Machine-learning estimates (not first-principles results):

compound, space group, method, ε′(633 nm)
Sc2SiTe, I41/amd, ML-r2SCAN+rVV10, 6.1
Sr3RhCo4, C2/m, ML-DFT (r2SCAN), 1.7
TaRh6Mg, P4/mmm, ML-DFT (r2SCAN), -9.8
VCr2C2, Cmcm, ML-DFT (r2SCAN), 1.3
Zr6Sc2AgPdPt, R3m, ML-DFT (r2SCAN), -5.8
Pd7Ga2, P-4m2, ML-DFT (r2SCAN), -8.0
Ho3Al3Zn9Pd, R-3m, ML-DFT (r2SCAN), -4.4
CaTa4C6, Cmcm, ML-DFT (r2SCAN), 5.6